Output of a DFT surrogate for materials that may not exist (not simulated directly)

ML-r2SCAN+rVV10 with HSE06 band edges predicts that cubic MgAg (100) on a tetragonal Sr3Ti2O7 (001) substrate (remark: this method failed a lab check) has a φBn of 0.15 eV.
ML-DFT (r2SCAN) gives GaAlSr3N4 [P21/c, #14] an electron effective mass of 0.32 m_e.
ML-r2SCAN+rVV10 with HSE06 band edges predicts that monolayer MoSSe (S side down) on IrTe2 (remark: this method failed a lab check) has a φBn of 0.57 eV.
ML-r2SCAN+rVV10 gives the (10-13) surface of GaAlSe2S [P-3m1] an ionization potential of 6.24 eV.
ML-r2SCAN+rVV10 predicts that Al0.51Ge0.49O1.745 glass (remark: a learned potential made the glass) has a mass density ρm of 3.82 g/cm³.
ML-r2SCAN+rVV10 gives ZnHgSe2 [P-4m2, #115] (remark: without LO-TO splitting) a highest-frequency Γ mode without LO–TO splitting of 203 cm-1.
ML-r2SCAN and HSE06 predicts that Co6Ga6O17 [R-3m, #166] has a static relative permittivity of 10.1.
ML-DFT (r2SCAN) gives BaTa2O6 (barium metatantalate) [P4/m, #83] an optical dielectric constant of 4.73.
ML-r2SCAN with HSE06 band edges gives a strontium-on-silver substitution (Sr_{Ag}) in AgAl8Rb3S16 [Immm, #71] (remark: further charges may be stable) a charge-state transition level (1+/0) referenced to the VBM of 2.09 eV.
ML-DFT (r2SCAN) predicts that V7Ca16AsO36(101) [P21, #4] (from the bulk band edges) has an ionization potential of 6.09 eV.
ML-r2SCAN with HSE06's shift predicts that non-crystalline Ta0.74Al0.12Sb0.14 (remark: a learned potential made the glass; this method failed a lab check) has a predicted E_Tauc of 2.70 eV.
ML-r2SCAN+rVV10 predicts that Ge0.24Si0.2Te0.56 glass (remark: a learned potential made the glass) has a mass density ρm of 4.81 g/cm³.
ML-DFT (r2SCAN) gives silver containing dissolved chromium at 550 kelvin a grain boundary segregation free energy of -0.04 eV.
ML-DFT (r2SCAN) predicts that Fe2CoIr [P4/mmm] has a shear modulus of 102 GPa.
ML-DFT (r2SCAN) gives the (010) surface of Ba2V2O7 [C2/m] (from the bulk band edges) an ionization potential of 5.14 eV.
ML-r2SCAN+rVV10 predicts that a neutral Se vacancy in Mg4CdSe5 [I-4] (Se-rich) has a formation energy E_f of 3.76 eV.